Source of all values: a machine-learned model estimating the named method's output, not calculations or measurements. Some random noise has been added.

At the ML-estimated r2SCAN level, the interfacial dopant segregation energy for a substitutional As atom at the buried interface of MgIn (relaxed from COD 1538230)-covered Si(100) (remark: an idealized interface) is -1.24 eV.
For an extra N atom between lattice sites trapped by a vacancy whose nearest neighbours include two S in diamond-cubic Ge (Fd-3m) (remark: all defects neutral), the interstitial trapping energy at the ML-estimated HSE06 level of theory is about 2.41 eV.
For reference, the ML-estimated HSE06 pair binding energy for neutral pair from neutral constituents (energy released on pairing) for the F-Au pair (F_O–Auᵢ) in sinoite (Si₂N₂O) is about 3.1 eV.
Note on the Ti(0001)/Ti-terminated Ti5Si3(10-11) (Mn5Si3 type) boundary decorated with a sheet density of 2.5e14 C atoms per cm² (remark: this method has passed no lab check, and failed one on pairs that react): interfacial work of separation with ML-estimated r²SCAN+rVV10 is 4.2 J/m^2.
The ML-estimated HSE06 value of the total association energy (energy released when the vacancy and all dopants come together, all species neutral) for a monovacancy with one Mg and three C substituted in its first shell in diamond cubic Si is about 4.3 eV.
Q: What is the ML-estimated HSE06 pair binding energy (neutral defects, > 0 is attractive) for the Hf_Zn–N_Te pair in cubic zinc telluride? A: about 3.35 eV.
The ML-estimated HSE06 prediction for the binding energy (positive if they attract) (between neutral defects) of the Ta_{Ge}-Mn_{i} associate in diamond-cubic germanium (No. 227) is 2.12 eV.
Entry for one Al atom in place of a host Si atom at the interface of Si(110) with an overlayer of TaNi2Ga (remark: an idealized interface): ML-estimated r2SCAN segregation energy (final minus initial energy as the dopant leaves the semiconductor interior for the best interface site) = -1.3 eV.
The relaxed work of adhesion that ML-estimated r2SCAN assigns to the Pd(111)/NbN(001) (rock salt type) stack with 5.2 atoms of B per square nanometre between the layers (remark: not checked against measurements) is 2.01 J/m^2.
With ML-estimated HSE06, the binding energy (positive if they attract) (between neutral defects) for Ni on Ge's site next to interstitial O in diamond-cubic Ge (Fd-3m) is 0.06 eV.
For Sb on the Ge sublattice located at the Ge(110)/ScSi boundary (remark: an idealized interface), the dopant segregation energy (positive if the dopant prefers the semiconductor interior to every interface site) expected from ML-estimated r2SCAN is -1.1 eV.
The binding energy E$_b$ (> 0 is attractive) for neutral pair from neutral constituents that ML-estimated HSE06 assigns to the (In$_{\mathrm{Si}}$–Cr$_{\mathrm{i}}$) defect complex in zincblende Si$_{0.5}$Ge$_{0.5}$ (chemically ordered alloy) is 1.49 eV.
For the relaxed work of adhesion for an interface holding 1.3e15 Cl atoms per square centimetre between CuAu(101) and Ru-terminated RuSi(111) (caesium chloride type) (remark: this method has passed no lab check, and failed one on pairs that react), the ML-estimated r²SCAN+rVV10 value is about 1.43 J/m^2.
